A fitted model's guesses for possibly hypothetical materials (not simulated directly).

Co2Zn2Ge (P-3m1) was studied in ML-r2SCAN meta-GGA, where its elastic constant (C33) equals 228 GPa.
Within ML-r2SCAN meta-GGA, La4Y3In6Ir2Os2 (P4/mmm) is found to have an elastic constant (C33) of 124 GPa.
Sr3Ba3Si4 (Amm2) was studied in ML-r2SCAN meta-GGA, where its elastic constant (C33) equals 53 GPa.
Within ML-r2SCAN meta-GGA, Ca9Sc6Cu7Pd14 (I4/mmm) is found to have an elastic constant (C33) of 105 GPa.
Ba2AcGaS5 (Cmc21) was studied in ML-r2SCAN+rVV10, where its elastic constant (C33) equals 60 GPa.
Sc5IrAu4 (P4/mmm) was studied in ML-r2SCAN meta-GGA, where its elastic constant (C33) equals 162 GPa.
Within ML-r2SCAN meta-GGA, Sc4NiPt2Zn (R-3m) is found to have an elastic constant (C33) of 196 GPa.
Zn2Au3Al (P63/mmc) was studied in ML-r2SCAN meta-GGA, where its elastic constant (C33) equals 190 GPa.
Within ML-r2SCAN meta-GGA, MoRu2Zn (P4/mmm) is found to have an elastic constant (C33) of 323 GPa.
Within ML-r2SCAN meta-GGA, Ba2SrMg12Cu3 (F-43m) is found to have an elastic constant (C33) of 57 GPa.
Ba8Ca3Y3Mg6In2 (P312) was studied in ML-r2SCAN meta-GGA, where its elastic constant (C33) equals 36 GPa.
Ba20Zn14Pt8RhAu7 (Pmmm) was studied in ML-r2SCAN+rVV10, where its elastic constant (C33) equals 59 GPa.